# Approximate values from a learned model for possibly hypothetical materials

Ba4 Ca9 Ge4 Mg3 N16 in P-1 by ML-DFT-HSE06 → predicted bandgap 2.95 eV
Ca2 Mn1 O7 Si2 in Pm by ML-DFT-HSE06 → predicted bandgap 4.33 eV
Bi7 O32 P9 in P-1 by ML-DFT-HSE06 → predicted bandgap 5.45 eV
Ge1 Se24 Si3 Sn8 in C2/c by ML-DFT-HSE06 → predicted bandgap 1.40 eV